Task: estimate the ML-r2SCAN+rVV10 result for orthorhombic CaMnO<sub>3</sub>(010)/cubic LaCd(100) (remark: this method failed a lab check).
Answer: work of separation 5.5 J/m²

Q: What does ML-r²SCAN give for GaZn<sub>4</sub>Pt<sub>5</sub> (Pmmm)?
A: The plasma frequency is 6.8 eV.

Q: What does ML-r2SCAN with HSE06 band edges give for interstitial H in CaS<sub>2</sub>C<sub>2</sub>N<sub>2</sub> (C2/c) (optimal growth conditions for forming the defect) (remark: further charges may be stable)?
A: The formation energy with Fermi level in mid gap is 1.9 eV.

Q: What does ML-r2SCAN+rVV10 give for LiTi<sub>2</sub> (P4/nmm)?
A: The estimated band gap is 0.0 eV.